Within ML-r²SCANh, MnMoO4 in C2/m is found to have an enthalpy of formation of -2.14 eV atom⁻¹.